A fitted model's guesses for possibly hypothetical materials (not simulated directly).

[ML-r²SCAN] tetragonal Ca₂Y₆InCuAg₈ (I4/mmm, #139): electrical resistivity at 300 K = 32.3 μΩ-cm
[ML-r2SCAN+rVV10] SrBi₂O₄(100) (C2/m)/BaSnO₃(100) (Pm-3m) interface (remark: this method failed a lab check): ideal work of separation = 0.83 J/m²
[ML-r²SCAN] V4P3C (P63/mmc): compression modulus = 204 GPa
[ML-r2SCAN+rVV10] Pm-3m K3OI(100) on Pca21 ZrO2(100) (remark: this method failed a lab check): ideal work of separation = 1.58 J/m²
[ML-r2SCAN+rVV10] tetragonal Zn₅Te₄S (I-4m2, #119), (118) face: specific surface energy = 0.47 J/m²
[ML-r2SCAN+rVV10 with HSE06 band edges] diamond-structured C(001)–Rh(111) interface: Schottky barrier height for electrons = 4.51 eV
[ML-r2SCAN+rVV10 with HSE06 band edges] LaBi(100) (Fm-3m)/Rh₂S₃(100) (Pbcn) stack (remark: this method failed a lab check): Schottky barrier height for electrons = 0.47 eV
[ML-r2SCAN+rVV10] orthorhombic Al₄SeS₃ (F222, #22): elastic shear modulus = 19.7 GPa